Compound, Symmetry, Method, Im ε_inter at ħω = 1.5 eV
Y2CoRh, "P4/mmm, no. 123", ML-DFT (r2SCAN), 20
Ba2Rh3Al, "Pmm2, no. 25", ML-DFT (r2SCAN), 20
Ba2In6Si3, "P-62m, no. 189", ML-DFT (r2SCAN), 30
Sr2Pd3AlGe4, "P-4m2, no. 115", ML-DFT (r2SCAN), 16
Hf3Zr3AlSb2, "P-62m, no. 189", ML-DFT (r2SCAN), 33
YPt9Sn2, "R-3m, no. 166", ML-DFT (r2SCAN), 33
Ca2Pt3PdGa4, "P-4m2, no. 115", ML-DFT (r2SCAN), 23
Ca2AgAu5, I4/mmm, ML-DFT (r2SCAN), 18
TmNi6Si4, P-6m2, ML-DFT (r2SCAN), 20
HfRhAg11, "C2/m, no. 12", ML-DFT (r2SCAN), 26
Cs2KZnF6, I4/m, ML-DFT (r2SCAN), 0.50
Sc5RhGa4, "P4/mmm, no. 123", ML-DFT (r2SCAN), 34